Calculated results with some random noise added

Formula, Space group, System, Method, Remark, Result
indium gallium zinc oxide, "P2/m, No. 10", "Mg_{Zn}-N_{O} pair, an ordered alloy", approximate HSE06, -, acceptor ionization energy (0/-) 1.84 eV
β-trisilicon tetranitride, "P63/m, No. 176", O_{i}-O_{i} pair, approximate HSE06, O_i–O_i can rearrange into a lower defect, binding energy (positive means attraction) for O_{i}′ + O_{i}^× ⇌ (O_{i}–O_{i})′ 2.01 eV